Estimates, from a fitted model

For each compound: ML-estimated volume per atom V₀ [Å³ per atom]; ML-estimated formation enthalpy [eV/at.]; ML-estimated thermal conductivity k [W m⁻¹ K⁻¹]; ML-estimated bulk modulus K [GPa]; ML-estimated isotropic shear modulus [GPa]
Mg3Ni2As4O11 = 12.57 -1.90 2.79 73 39.9
ZrF2 = 13.06 -3.28 7.0 85 41.9
lanthanum bismuth oxide (LaBiO) = 24.5 -2.37 9.6 63 25.6
CuB6H4N2Cl2 = 12.10 -0.46 2.66 24.2 13.7
Gd2CN3 = 14.25 -1.32 4.12 120 49.0
intermetallic TiRh2 (P63/mmc, No. 194) = 14.35 -0.62 14.0 221 82
Tl4EuH12I3O12 = 14.37 -1.00 1.02 25.3 10.1
Co5Tb3Ge7 = 16.20 -0.61 15.0 121 66
La5Ti2Mn5CuO7 = 15.90 -2.23 2.07 104 51
CaBiPd = 23.9 -0.80 16.9 68 26.7
intermetallic GdIr = 20.5 -0.70 19.5 115 40.9
Ca3GeI2 = 33.0 -1.40 1.24 27.9 18.6
K2NaBiMo3O12 = 16.02 -2.02 1.22 38.6 19.9
Zr5Ca2Fe2HO15 = 11.59 -3.15 2.24 163 74
Sr2Pr(BO3)2Cl (P21/m, No. 11) = 14.87 -3.21 1.92 79 36.7
VH10C4N2Cl2 = 10.35 -0.31 2.03 16.6 9.5